Estimates, from a fitted model

For each compound: ML-estimated Debye θ [kelvins]; ML-estimated thermal conductivity [W/(m K)]; ML-estimated hardness [GPa]
H2O4SSr (Pnma) 350, 1.45, 1.97
MgMn(CoSb)2 319, 3.38, 4.68
CoFMnNb 340, 6.7, 6.6
BaFe2O8Si2 429, 3.50, 7.0
MnFe4Se8 247, 2.05, 2.44
Cd2O4Ru 331, 3.20, 6.1
B8Nb7Pt3 521, 24.5, 20.6
Mo0.5W0.5S0.62Se1.38 259, 21.9, 4.45
AsGeTe3 182, 0.82, 1.28
CoNdSn (Pnma) 264, 2.08, 4.33
GeHfO 404, 17.6, 8.0
Ba2NdO6Pd 369, 2.25, 7.5
BaBi2Zn2 182, 1.48, 1.46
Cl2Cr3Ga3 306, 2.66, 2.28
TlCoSb2F13 208, 1.00, 1.70
CdCeSi 266, 2.25, 3.78
GaN0.97O0.03 622, 81, 16.3
Ca3Cu3Ir2O9 331, 3.29, 6.7
NbPdTa 270, 26.3, 4.61
CoPb2 179, 16.4, 2.10
As2BaIr2 239, 12.5, 5.0
In2Pd 224, 95, 2.74
P8Sr3Zn2 344, 1.82, 5.5
B2CCoTe2 334, 8.6, 8.0
BaCrP2Ru 323, 8.9, 6.1
GaLaOSSe 259, 1.77, 3.95
H10PS3Se5Sr 196, 0.90, 0.95
NiSn2Tb 256, 19.5, 2.95
CuSbY (F-43m) 312, 4.39, 3.73
MgPdTm4 192, 3.50, 2.58
La3Pd20Mg6 271, 37.6, 4.18
GdHN4O9 268, 1.56, 1.67